Crystal & Space group & Case & Functional & Remark & Result \\
\hline
La2Gd4Y7Co2Sn12 & P4mm & - & ML-r2SCAN meta-GGA & - & B$_0$ 64 GPa \\
Al3Ir on amorphous HfO2 with 2 O/nm² between them & - & - & ML-r2SCAN meta-GGA & a learned potential made the glass; this method failed a lab check & effective gate work function φ$_m$,eff 3.56 eV \\
Tl(0001) in contact with CaF$_2$(111) & - & - & ML-r2SCAN+rVV10 with HSE06 band edges & - & E$_c$ − E$_F$ at the interface 3.21 eV \\
Co3Mn on amorphous HfSiO4 with 2 O/nm² between them & - & - & ML-r2SCAN meta-GGA & a learned potential made the glass & unrelaxed interfacial separation energy per unit area 1.37 J m-2 \\
LaZn electrode on a-HfO$_2$, with 4.5 interfacial O atoms per nm² & - & - & ML-r2SCAN meta-GGA & a learned potential made the glass & unrelaxed interfacial separation energy per unit area 3.39 J m-2 \\
Sn6Mo2AsTe3 & C2/m & - & ML-r2SCAN+rVV10 & - & plasma frequency 2.48 eV \\
CuTcO4 & Cmcm & (010) surface & ML-r2SCAN+U+rVV10 & - & valence band maximum below the vacuum level 6.39 eV \\
K$_4$HgI$_6$ & P4/mnc & - & ML-r2SCAN+rVV10 & without LO-TO splitting & highest phonon wavenumber at q = 0 (without LO–TO splitting) 150 cm-1 \\
amorphous Al79Y15La6 oxide & - & - & ML-r2SCAN+rVV10 & a learned potential made the glass & Young modulus 133 GPa \\
Ba2CuTeO6 & I4/m & neutral Ba vacancy, Ba-rich & ML-r2SCAN meta-GGA & - & energy of formation 9.04 eV \\
BiRhO & P213 & F on O's site, in the growth that favours it most & ML-r2SCAN with HSE06 band edges & further charges may be stable & formation energy for E$_F$ in the middle of the band gap 0.62 eV \\
junction between In$_{0.1875}$Al$_{0.125}$Ga$_{0.6875}$N and In$_{0.375}$Al$_{0.5}$Ga$_{0.125}$N grown on ZnO(0001) & - & - & ML-HSE06 + spin-orbit coupling & this method failed a lab check & conduction band lineup (In$_{0.375}$Al$_{0.5}$Ga$_{0.125}$N measured from In$_{0.1875}$Al$_{0.125}$Ga$_{0.6875}$N) -0.10 eV \\